Rough figures, taken from calculations and perturbed at random.

The binding energy of the complex (isolated defects minus complex) for B_{Si}^{-} + C_{Si}^{2-} -> (B_{Si}-C_{Si})^{3-} obtained with approximate HSE for B on Si's site next to C on Si's site in β-Si3N4 (P63/m) is about -0.90 eV.
The entry for Tl in place of Ge at the interface of GaAs on Ge(001) (0.78×10¹⁴ per cm²) records the approximate r²SCAN energy of segregation from the germanium interior to the interface as -0.61 eV.
Question: For β-(Al0.375Ga0.625)2O3/β-(Al0.125Ga0.875)2O3 (substrate: β-Al0.75Ga1.25O3(010)), what is the Ec(β-Al0.25Ga1.75O3) - Ec(β-Al0.75Ga1.25O3) in approximate dielectric-dependent hybrid + SOC? Answer: -0.74 eV.
Estimated E_CBM - E(0/2+) for Ge_{La}-Ge_{La} in A-type lanthana (approximate HSE): about 2.34 eV.
We consider diffusion of oxygen-site chlorine via oxygen vacancies in aluminum oxide (Al2O3) (R-3c, corundum, triply positive), for which the approximate HSE migration barrier for 3D percolation is 1.91 eV.
In this work, the binding energy of the complex (isolated defects minus complex) for neutral defects for Al_{Si}-H_{i} in β-silicon nitride (P63/m) at the approximate HSE level is about 4.26 eV.
For the migration energy in the (0 0 1) plane of diffusion of aluminum-site magnesium via aluminum vacancies in aluminum nitride (AlN) (P63mc, wurtzite, net charge -4) (remark: The guest and the vacancy have formal charges of one sign, so they may repel, and be kept together only by the definition), approximate r²SCAN yields about 2.40 eV.
For reference, the approximate HSE E_CBM - E(−/0) for As_{B}-V_{B} in cubic boron arsenide is 1.30 eV.
Note that the approximate r²SCAN lowest site segregation energy ΔE_seg for tungsten containing dissolved antimony at 400 kelvin is -2.36 eV.
The approximate r2SCAN with HSE06 band edges functional places the hole barrier height for the ZnO(000-1)–ScGa2 interface (remark: this method failed its lab check) at about 2.8 eV.
The approximate HSE prediction for the binding energy of the complex (isolated defects minus complex) for neutral defects of Nb_{Zr}-V_{Zr} in m-zirconium dioxide (remark: the host may rearrange around Nb_Zr–v_Zr(0); the host may rearrange around v_Zr(0); v_Zr can rearrange into a lower defect) is 2.4 eV.
Approximate r2SCAN+rVV10 work of separation (WoS) for Au(001) on an Al-ended AlB2(10−14) (aluminium diboride type) substrate (remark: this method failed its lab check): about 3.13 J/m^2.
For a-Ti0.50Si0.50/Si (contact sample 11, dopant: In_Si, plane 3, site 1, NN: 4 Si), the approximate r2SCAN (VASP, relaxed) E_seg relative to the bulk is about -0.85 eV.
